Estimated by a model fitted to DFT

ML-predicted HSE06 gives substitutional niobium on the indium sublattice paired with a C_i interstitial in zinc-blende InP (remark: shallow levels aren't counted) a ε(+2/+1) referenced to the valence band edge of 0.41 eV.
ML-estimated HSE06 gives a complex of substitutional rhenium on the aluminum sublattice and a Cr_i interstitial in α-Al2O3 an energy gain upon Re_Al(-2) + Cr_i(-1) → Re_Al–Cr_i(-3) of 1.37 eV.
ML-estimated HSE06 gives the H_i-Mn_i pair in zinc-blende AlAs (remark: shallow levels aren't counted) an energy of the +1/0 transition above the valence band top of 0.77 eV.
estimated HSE06 predicts that a K_i interstitial beside Hf at an Al site in wurtzite AlN has a complex binding energy with E_F at mid-gap of -0.37 eV.
ML-estimated HSE06 gives an In_Si substitution beside Ag substituting for Si in silicon a binding energy (positive if they attract) (Ag_Si(+1) + In_Si(-1) → Ag_Si–In_Si(0)) of 1.37 eV.
ML-predicted HSE06 predicts that the Ga_Si-Co_i complex in 4H-SiC has a neutral complex dissociation energy of 3.05 eV.
ML-HSE06 gives the Ta_Zn-Y_Zn complex in ZnTe in F-43m a E_B (neutral) of 0.81 eV.
ML-estimated HSE06 predicts that a nearest-neighbor pair of a Be_i interstitial and Ge on the Hf site in Hf0.5Zr0.5O2 in hafnia's polar orthorhombic form, with Hf and Zr in alternate (001) planes (remark: shallow levels aren't counted) has a E(0/-1) − E_VBM of 5.17 eV.
ML-predicted HSE06 predicts that In at an Y site paired with N substituting for O in bixbyite Y2O3 has a neutral complex dissociation energy of 0.41 eV.
estimated HSE06 predicts that a complex of C replacing a Cu atom and Ga in place of one Cu atom in cuprite (Cu2O) (remark: shallow levels aren't counted) has a E_C − ε(+2/+1) of 1.54 eV.
surrogate r2SCAN gives vacancy-assisted Cl on C sites (with V_C) with charge -1 in C in Fd-3m (diamond-cubic) a migration barrier of 7.06 eV.
surrogate HSE06 gives the Ga_As-Mg_Ga pair in zinc-blende GaAs a pair binding energy at total charge -2 of -0.32 eV.
ML-HSE06 predicts that a complex of a Si atom occupying a Ge site and interstitial Ge in diamond-cubic Ge (remark: shallow levels aren't counted) has a +2/0 level relative to the VBM of 0.36 eV.
estimated HSE06 gives the I_O-H_i pair in α-SnO in P4/nmm a fixed-charge binding energy for I_O(+1) + H_i(+1) → I_O–H_i(+2) of -0.09 eV.
estimated HSE06 gives F on N's site next to interstitial Be in hexagonal GaN a binding energy (attraction positive) for F_N(0) + Be_i(+2) → F_N–Be_i(+2) of 0.7 eV.
estimated HSE06 gives Na on Hf's site next to W on Hf's site in monoclinic HfO2 a binding energy (positive if they attract) (Na_Hf(-1) + W_Hf(+2) → Na_Hf–W_Hf(+1)) of 0.75 eV.